Machine-learning estimates, not calculations

According to ML-r2SCAN+rVV10, Fm-3m Pt(100) on I4/mmm Pt2Si(100) has a work of separation (WoS) of 3.79 J m-2.

According to ML-r2SCAN+rVV10, P63/mmc NiSb(10-11) on F-43m ZnS(110) (remark: this method failed a lab check: work of separation) has a work of separation (WoS) of 0.95 J m-2.

At the ML-r2SCAN+rVV10 level, CuGaO2(01-12) on Ba3In2O6(001) shows a work of separation (WoS) of 1.06 J m-2.

At the ML-r2SCAN+rVV10 level, Ru(10-10) on trigonal SiO2(10-11) (remark: this method failed a lab check: work of separation) shows a work of separation (WoS) of 2.29 J m-2.

At the ML-r2SCAN+rVV10 level, Ru(0001) on Ag(110) shows a work of separation (WoS) of 2.81 J m-2.

According to ML-r2SCAN+rVV10, P-3m1 MgAl2C2(0001) on Fm-3m K2SnCl6(100) has a work of separation (WoS) of 0.28 J m-2.

At the ML-r2SCAN+rVV10 level, SrMg2Bi2(10-11) on Er2O2Se(01-11) shows a work of separation (WoS) of 0.74 J m-2.

At the ML-r2SCAN+rVV10 level, the Ga(010)/β-YF3-type YF3(111) interface (remark: this method failed a lab check: a work of adhesion's change between two substrates) shows an interfacial cleavage energy of 0.44 J m-2.

According to ML-r2SCAN+rVV10, I4/mmm MoSi2(110) on Fm-3m Cu(111) has a work of separation (WoS) of 3.58 J m-2.

According to ML-r2SCAN+rVV10, K2Pt(110) on Ba3GeO(010) has a work of separation (WoS) of 0.76 J m-2.

At the ML-r2SCAN+rVV10 level, SnSe2(0001) on triclinic HfZrO4(101) [baddeleyite (-101)] shows a work of separation (WoS) of 0.44 J m-2.

According to ML-r2SCAN+rVV10, ZnSe(100) on Pb2ZrTiO6(110) [perovskite (100)] has a work of separation (WoS) of 1.09 J m-2.